## Mg12Mn3V5O20 (space group Pmma, orthorhombic)
ML-DFT-HSE06 results
electronic dielectric constant: 3.86

## kesterite Cu2BeSnSe4
ML-DFT-r2SCAN results
high-frequency dielectric constant ε_∞ (r2SCAN): 10.9

## Si3N4 (space group Fd-3m, cubic)
ML-DFT-r2SCAN results
high-frequency dielectric constant ε_∞ (r2SCAN): 4.95

## KCuHfS3 (space group Cmcm)
ML-DFT-r2SCAN results
high-frequency dielectric constant ε_∞ (r2SCAN): 6.55

## MgAl2TiN4 (space group Pc, monoclinic)
ML-DFT-r2SCAN results
electronic dielectric constant: 5.15

## Sn7PtSe6S10 (space group P1)
ML-DFT-HSE06 results
electronic dielectric constant: 7.27

## MgGaCl5 (space group C2/c, monoclinic)
ML-DFT-HSE06 results
electronic dielectric constant: 2.70

## SrHgO2 (space group R-3m, rhombohedral)
ML-DFT-r2SCAN results
electronic dielectric constant: 3.51

## Al15Cu4As6P3S11 (space group Pmm2, orthorhombic)
ML-DFT-HSE06 results
electronic dielectric constant: 6.20

## FeZrF7 (space group Fddd, orthorhombic)
ML-PBEsol+U results
electronic dielectric constant: 2.76

## LiAl2TaMo2N6 (space group Cmc2_1, orthorhombic)
ML-DFT-r2SCAN results
high-frequency dielectric constant ε_∞ (r2SCAN): 11.0

## BaRaSr4Te2O12 (space group P21/c)
ML-DFT-HSE06 results
electronic dielectric constant: 3.39

## CsBaSr2SbO6 (space group P-1)
ML-DFT-r2SCAN results
electronic dielectric constant: 3.45

## VSn2SbF14 (space group P1, triclinic)
ML-r²SCAN and r²SCAN+rVV10 results
electronic dielectric constant: 2.71

## CaAu2SiSe3S (space group P1)
ML-r²SCAN and r²SCAN+rVV10 results
electronic dielectric constant: 6.76

## SrP10 (space group Cmc2_1, orthorhombic)
ML-DFT-HSE06 results
electronic dielectric constant: 8.3